Machine-learning estimates, not calculations

{"formula": "rutile TiO2", "sg": "P42/mnm", "case": "C on O's site next to Mg on Ti's site", "xc": "estimated hybrid DFT (HSE06)", "remark": "shallow levels aren't counted", "transition level above valence band (+4/+2) [eV]": 2.25}
{"formula": "fluorite-type nickel disilicide", "sg": "No. 225", "case": "vacancy-assisted diffusion of substitutional hafnium on nickel sites", "xc": "ML-DFT (r2SCAN)", "migration barrier [eV]": 2.95}
{"formula": "wurtzite gallium(III) nitride", "sg": "No. 186", "case": "Mnᵢ–As_N center", "xc": "estimated hybrid DFT (HSE06)", "binding energy (positive if they attract) (As_N(0) + Mn_i(+2) → As_N–Mn_i(+2)) [eV]": 0.35}
{"formula": "4H-silicon carbide", "sg": "No. 186", "case": "migration of the nitrogen interstitial, singly positive", "xc": "ML-estimated DFT (r2SCAN)", "migration barrier [eV]": 2.56}
{"formula": "hexagonal lanthana", "case": "Va_La–I_O center", "xc": "ML-predicted hybrid DFT (HSE06)", "remark": "shallow levels aren't counted", "transition level above valence band (0/-2) [eV]": 2.11}
{"formula": "zinc-blende gallium antimonide", "sg": "No. 216", "case": "migration of the tungsten interstitial, singly positive", "xc": "estimated DFT (r2SCAN)", "migration barrier [eV]": 1.01}
{"formula": "alpha-quartz silicon dioxide", "case": "Crᵢ–P_Si center", "xc": "estimated hybrid DFT (HSE06)", "remark": "shallow levels aren't counted", "transition level above valence band (+2/+1) [eV]": 2.92}
{"formula": "monoclinic gallium(III) oxide", "case": "Ge_Ga–C_O center", "xc": "ML-hybrid DFT (HSE06)", "remark": "shallow levels aren't counted", "transition level above valence band (+1/0) [eV]": 3.14}